Estimated by a model fitted to DFT

bixbyite Sc2O3, substitutional Ga on the Sc sublattice next to a C atom at an interstitial site by surrogate HSE06 => binding energy (positive if they attract) (between neutral defects) 0.77 eV
orthorhombic NiSi, Pt_Si–V_Si complex by surrogate r2SCAN => diffusion barrier 1.8 eV
Y2O3 in Ia-3, substitutional Lu on the Y sublattice diffusing with a Y vacancy with charge -3, bixbyite by ML-predicted HSE06 => diffusion barrier 2.9 eV
α-Al2O3, interstitial Cu atom with substitutional Al on the O site as its nearest neighbour by ML-HSE06 (remark: shallow levels aren't counted) => transition level above valence band (+1/0) 4.4 eV
zinc-blende AlAs in F-43m, Be on Al's site next to F on As's site by ML-predicted HSE06 => Fermi-level-dependent binding energy at mid-gap 1.17 eV
zinc-blende GaSb, Be_Ga-C_Sb pair by ML-estimated HSE06 => neutral complex dissociation energy -0.45 eV
wurtzite AlN, diffusing P interstitials, q = +3 by ML-predicted r2SCAN => energy barrier for diffusion (excluding formation) 1.48 eV
monoclinic HfO2 in P21/c, first-neighbour pair formed by interstitial N and Mn occupying one Hf site by ML-predicted HSE06 => binding energy (positive if they attract) (Fermi level at the conduction band's bottom) -1.59 eV
4H-SiC, complex of niobium at a silicon site and a missing carbon atom by ML-estimated HSE06 (remark: shallow levels aren't counted) => transition level above valence band (+1/0) 1.5 eV
wurtzite GaN, single Y atom replacing Ga next to Be occupying one Ga site by ML-HSE06 => binding energy for E_F pinned at the valence band's top 0.36 eV
quartz-type GeO2, Sn substituting for Ge next to interstitial Ge by ML-predicted HSE06 => binding energy (positive if they attract) (between neutral defects) 0.57 eV
YOF in R-3m, Ti migration by the interstitial mechanism, rhombohedral, charge +4 by ML-predicted HSE06 => kinetic barrier to long-range diffusion 1.96 eV
diamond cubic Si in Fd-3m, Ag at a Si site paired with a Cu atom at an interstitial site by surrogate HSE06 => neutral binding energy 1.23 eV
ceria (CeO2) in Fm-3m, complex of Si replacing a Ce atom and a V_O vacancy by estimated HSE06 (remark: shallow levels aren't counted) => depth of the +3/+2 level below the CBM 2.93 eV
bixbyite In2O3 in Ia-3, Sb_In-V_In complex by surrogate HSE06 => binding energy of the +3 complex 0.07 eV
wurtzite ZnO, Na on the Zn site next to a Ta atom occupying a Zn site by surrogate HSE06 => binding energy (attraction positive) for Na_Zn(-1) + Ta_Zn(+2) → Na_Zn–Ta_Zn(+1) 1.06 eV
crystalline InGaZnO4, with Ga and Zn ordered in rows, 0 state of interstitially diffusing Se by surrogate HSE06 => migration barrier 0.62 eV
anatase TiO2 in I41/amd, 1NN complex of Ba at a site normally held by Ti with Mg at a site normally held by Ti by estimated HSE06 => Fermi-level-dependent binding energy at the conduction band's bottom -0.22 eV
β-Si3N4, single Fe interstitial directly beside substitutional Zn on the Si site by ML-predicted HSE06 => binding energy (positive if they attract) (between neutral defects) 4.94 eV
rhombohedral LaAlO3 in R-3c, nearest-neighbor pair of Zn substituting for La and Be on the Al site by ML-HSE06 (remark: shallow levels aren't counted) => transition level above valence band (0/-1) 0.95 eV
CuAu-I ordered InGaAs2 in P-4m2, Be on In's site next to O on As's site, an ordered alloy by ML-HSE06 => association energy for Be_In(-1) + O_As(+1) → Be_In–O_As(0) 0.41 eV
CaF2 in Fm-3m, vacancy-mediated antimony diffusion, fluorite-type, on Ca's site, paired with a vacancy of Ca, charge -1 by ML-HSE06 => migration barrier 2.06 eV
sinoite (Si2N2O), Na interstitial beside Nb in place of one Si atom by ML-estimated HSE06 => binding energy (positive if they attract) (Fermi level at mid-gap) 0.35 eV
β-Ga2O3, nearest-neighbor pair of a vacant Ga site and a vacancy on the Ga site by ML-estimated HSE06 => binding energy of the -3 complex 0.19 eV